1. La$_2$Mn$_6$Te$_5$S$_4$ (Pmm2, No. 25), calculated at 300 K: ML-r²SCAN+rVV10 lattice thermal conductivity 1.16 W/mK
2. CaAl$_2$S$_4$ (calcium thioaluminate) (Fddd, No. 70), calculated at 300 K: ML-r2SCAN lattice thermal conductivity 2.55 W/mK
3. BiNiTiO6 (P42nm), at 300 K: ML-r²SCAN+U lattice thermal conductivity 5.9 W/mK
4. BP (boron monophosphide) (P6$_3$mc, No. 186), calculated at 300 K: ML-r2SCAN lattice thermal conductivity 210 W/mK
5. Gd(OH)3 (P212121), at 300 K: ML-r2SCAN lattice thermal conductivity 3.41 W/mK
6. Sr$_2$Mo$_3$O$_8$ (P$\bar{1}$, No. 2), calculated at 300 K: ML-r²SCAN+U lattice thermal conductivity 6.7 W/mK
7. Sr$_3$ZrSe$_5$ (Pnma, No. 62), calculated at 300 K: ML-r²SCAN+rVV10 lattice thermal conductivity 1.17 W/mK
8. Cd$_2$Cu$_3$As$_2$Se$_2$O$_{16}$ (P$\bar{1}$, No. 2), calculated at 300 K: ML-r2SCAN lattice thermal conductivity 1.78 W/mK
9. Mg$_6$SnO$_8$ (Fm$\bar{3}$m, No. 225), calculated at 300 K: ML-r2SCAN lattice thermal conductivity 10.8 W/mK
10. PdP2O6 (C2/c), at 300 K: ML-r2SCAN lattice thermal conductivity 7.1 W/mK
11. Na2LiGaSb2 (Cmce), at 300 K: ML-r2SCAN lattice thermal conductivity 1.63 W/mK
12. SrZn$_2$(AsO$_4$)$_2$ (P$\bar{3}$, No. 147), calculated at 300 K: ML-r2SCAN lattice thermal conductivity 1.60 W/mK